Estimated by a model fitted to DFT

compound	symmetry	system	functional	result
wurtzite ZnO	P63mc	Y on Zn's site next to interstitial Fe	ML-predicted HSE06	Eb for EF at the CBM (> 0 is attractive) 0.08 eV
cubic diamond (carbon)	-	(Cr_i + As_C) complex	ML-estimated HSE06	Eb for As_C (q = 0) + Cr_i (q = -1) → (As_C-Cr_i) (q = -1) (> 0 is attractive) 3.19 eV
c-boron nitride	-	(Mn_B + F_N) complex	ML-predicted HSE06	Eb for neutral pair from neutral constituents (> 0 is attractive) 3.88 eV
ferroelectric orthorhombic hafnium(IV) oxide	-	(V_Hf + Y_Hf) complex	surrogate HSE06	Eb for EF at the CBM (> 0 is attractive) -0.44 eV
MgO	Fm-3m	Sr on Mg's site next to interstitial Mn	surrogate HSE06	Eb for Sr_Mg (q = 0) + Mn_i (q = +1) → (Sr_Mg-Mn_i) (q = +1) (> 0 is attractive) 0.16 eV
baddeleyite (zirconium(IV) oxide)	-	(In_Zr + Al_Zr) complex	surrogate HSE06	Eb for Al_Zr (q = +1) + In_Zr (q = 0) → (Al_Zr-In_Zr) (q = +1) (> 0 is attractive) 1.46 eV
zinc-blende Si0.5Ge0.5	F-43m	(C_i + B_Si) complex, long-range-ordered alloy	ML-HSE06	Eb for EF at the CBM (> 0 is attractive) 0.49 eV
c-diindium trioxide	-	(Cr_i + V_O) complex	estimated HSE06	Eb for EF at the CBM (> 0 is attractive) 0.94 eV
4H-carborundum	P6_3mc	(Se_C + P_C) complex	ML-predicted HSE06	Eb for neutral pair from neutral constituents (> 0 is attractive) -0.07 eV
monoclinic indium gallium zinc oxide	P2/m	(Nb_Zn + I_O) complex, long-range-ordered alloy	ML-estimated HSE06	Eb for I_O (q = +1) + Nb_Zn (q = +1) → (I_O-Nb_Zn) (q = +2) (> 0 is attractive) -0.21 eV
alpha-quartz silicon(IV) oxide	-	(Be_i + Nb_Si) complex	ML-HSE06	Eb for Nb_Si (q = -1) + Be_i (q = 0) → (Nb_Si-Be_i) (q = -1) (> 0 is attractive) 1 eV
β-trisilicon tetranitride	-	(Si_N + Li_Si) complex	ML-HSE06	Eb for Li_Si (q = -3) + Si_N (q = +1) → (Li_Si-Si_N) (q = -2) (> 0 is attractive) 2.97 eV